Surrogate-model predictions

Co₂B (101) [I4/mcm]/LuVO₄ (110) [I4₁/amd] by surrogate r2SCAN+rVV10 (remark: this method failed a lab check: work of separation) → ideal work of separation 1.16 J/m^2
Nb (100) [Im3̄m]/SnO₂ (100) [P4₂/mnm] by surrogate r2SCAN+rVV10 (remark: this method failed a lab check: work of separation) → ideal work of separation 4.13 J/m^2